Estimates for ideal, clean interfaces

hexagonal NbGe<sub>2</sub> (0001) on a cubic SrO (100) substrate
functional: ML-r²SCAN+rVV10
remark: this method failed a lab check: work of separation
work of separation per unit area: 1.01 J/m2

cubic TiW (111) [bcc (111)] on a cubic Al (110) substrate
functional: ML-r²SCAN+rVV10
work of separation per unit area: 4.35 J/m2

GaSe (0001) [P-6m2] on an orthorhombic MoO<sub>3</sub> (100) substrate
functional: ML-r²SCAN+rVV10
work of separation per unit area: 0.2 J/m2

AgMg (110) in contact with TiO<sub>2</sub> (001) (brookite structure)
functional: ML-r²SCAN+rVV10
remark: this method failed a lab check: a work of adhesion's change between two substrates
interface separation energy: 1.15 J/m2

Fd-3m YIr2(110) on Pm-3m Ba3SnO(110)
functional: ML-r²SCAN+rVV10
work of separation per unit area: 1.96 J/m2

cubic YZn (100) on an orthorhombic CdP<sub>2</sub> (100) substrate
functional: ML-r²SCAN+rVV10
remark: this method failed a lab check: work of separation
work of separation per unit area: 1.89 J/m2

Pnma LaBO3(101) on Fm-3m TbN(100)
functional: ML-r²SCAN+rVV10
work of separation per unit area: 1.17 J/m2

P-3m1 TiTe2(0001) on Cmcm AgCuS(001)
functional: ML-r²SCAN+rVV10
remark: this method failed a lab check: work of separation
work of separation per unit area: 0.59 J/m2

hexagonal Pd<sub>2</sub>Si (0001) on a tetragonal Ca<sub>4</sub>As<sub>2</sub>O (001) substrate
functional: ML-r²SCAN+rVV10
remark: this method failed a lab check: work of separation
work of separation per unit area: 1.46 J/m2

tetragonal Ni<sub>3</sub>P (101) on a hexagonal ScB<sub>2</sub> (10-11) substrate
functional: ML-r²SCAN+rVV10
work of separation per unit area: 3.72 J/m2

P4/mmm NbRu(110) on Fm-3m NiSi2(111)
functional: ML-r²SCAN+rVV10
work of separation per unit area: 3.91 J/m2

trigonal Ti<sub>3</sub>O (10-11) on a hexagonal Nb<sub>2</sub>AlC (0001) substrate
functional: ML-r²SCAN+rVV10
work of separation per unit area: 4.08 J/m2

P63/mmc NiSb(10-10) on P63/mmc Co(0001)
functional: ML-r²SCAN+rVV10
work of separation per unit area: 2.03 J/m2

Bi (0001) in contact with BaO (001) (rock salt type)
functional: ML-r²SCAN+rVV10
remark: this method failed a lab check: a work of adhesion's change between two substrates
interface separation energy: 0.39 J/m2

R-3 ZnPtF6(01-12) on R-3m SrCN2(01-12)
functional: ML-r²SCAN+rVV10
work of separation per unit area: 0.96 J/m2

Pm-3m NbIr3(111) on P-6m2 WN(0001)
functional: ML-r²SCAN+rVV10
work of separation per unit area: 7.29 J/m2